formula, space group, case, functional, surface energy γ [J/m^2]
Ca₂CrHf₄V₂Si₃O₂₄, "C2, no. 5", (10-1)-oriented surface, ML-r2SCAN, 0.97
PbBr2, Pbcn, (111) surface, ML-r2SCAN, 0.16
Nb₃Cu, "R-3m, no. 166", (11-20)-oriented surface, ML-r2SCAN, 2.22
SrLiZnCuSi, "P2/m, no. 10", (001)-oriented surface, ML-r2SCAN, 0.81
In2BiTe, P4/mmm, (111) surface, ML-r2SCAN+rVV10, 0.46
La5ZnSi3, P-62m, (11-21) surface, ML-r2SCAN, 0.89
MnCoSi, Pnma, (012) surface, ML-r2SCAN, 2.17
Tb₄YN₃, "R3m, no. 160", (11-20)-oriented surface, ML-r2SCAN+rVV10, 1.44